Values estimated by a neural network:

Calculations on Mo2 Pd8 Pt1 [C2/m] with ML-DFT-r2SCAN yield a highest plasma frequency of 3.44 eV.
With ML-DFT-r2SCAN, we obtain for Al2 V1 [I4/mmm] a highest plasma frequency of 3.92 eV.
With ML-DFT-r2SCAN, we obtain for Co1 Ge2 Rh1 Y1 [I-4m2] a highest plasma frequency of 4.01 eV.
With ML-DFT-r2SCAN, we obtain for Co1 Ni2 Pt2 [Immm] a highest plasma frequency of 6.41 eV.
With ML-DFT-r2SCAN, we obtain for Ba2Rh3Ir [R-3m] a highest plasma frequency of 4.05 eV.
Calculations on Au1 Ba6 Pd2 Pt1 [R3] with ML-DFT-r2SCAN yield a highest plasma frequency of 2.17 eV.
With ML-DFT-r2SCAN, we obtain for Sc4ZnSi2Ni9Pd2 [P-62m] a highest plasma frequency of 4.10 eV.
Calculations on Sr2MgPd3Si4 [P-4m2] with ML-DFT-r2SCAN yield a highest plasma frequency of 5.45 eV.
Calculations on S4 Sb1 Zr1 [C2/m] with ML-r2SCAN+rVV10 yield a highest plasma frequency of 3.44 eV.
With ML-DFT-r2SCAN, we obtain for MoRu3 [P-6m2] a highest plasma frequency of 7.82 eV.
With ML-DFT-r2SCAN, we obtain for Co4 La1 Pt1 Sc13 [P4mm] a highest plasma frequency of 1.83 eV.
Calculations on Mg9Ta10Sn3Au8 [P222] with ML-DFT-r2SCAN yield a highest plasma frequency of 3.23 eV.
With ML-DFT-r2SCAN, we obtain for Si1 Ta3 V2 [P63/mmc] a highest plasma frequency of 3.29 eV.
Calculations on LaNi5Sb3 [Cmcm] with ML-DFT-r2SCAN yield a highest plasma frequency of 3.11 eV.
Calculations on Al5 Co10 Cr4 Ga5 [C2/m] with ML-DFT-r2SCAN yield a highest plasma frequency of 2.33 eV.
With ML-DFT-r2SCAN, we obtain for Pd7 Sb1 [I4/mmm] a highest plasma frequency of 3.85 eV.
With ML-DFT-r2SCAN, we obtain for Cu7 Ga3 Li2 [I4/mmm] a highest plasma frequency of 7.95 eV.
With ML-DFT-r2SCAN, we obtain for HfCrSn2 [Pbam] a highest plasma frequency of 2.86 eV.
With ML-DFT-r2SCAN, we obtain for Ga1 Rh8 Sb4 Zn8 [C2/m] a highest plasma frequency of 4.49 eV.
With ML-DFT-r2SCAN, we obtain for Y3Ni2Rh7 [R-3m] a highest plasma frequency of 3.62 eV.
Calculations on Au1 In1 Mg2 Sc2 Zr2 [P-4m2] with ML-DFT-r2SCAN yield a highest plasma frequency of 2.28 eV.
Calculations on Ag1 Au4 V1 [Pmmm] with ML-DFT-r2SCAN yield a highest plasma frequency of 4.44 eV.
Calculations on La2TiPt4Si3 [P-4m2] with ML-DFT-r2SCAN yield a highest plasma frequency of 3.35 eV.
Calculations on Au3CuGa12 [P3m1] with ML-DFT-r2SCAN yield a highest plasma frequency of 6.79 eV.